YbZn (Pm-3m, no. 221), (100) surface plane by ML-DFT-r2SCAN -> work function 3.77 eV
C (P63/mmc), dilute As solute by ML-r²SCAN+rVV10 -> heat of solution from its element 6.08 eV
CaZn4Se5 (R3m, no. 160), interstitial selenium (Se_i) diffusion, path: the easiest by ML-HSE06 on a learned potential's paths -> migration barrier 0.36 eV
t-ZrO2 (100)/B3 aluminum antimonide (110) junction by ML-r²SCAN+rVV10 (remark: this method failed a lab check) -> work of separation 1.18 J/m²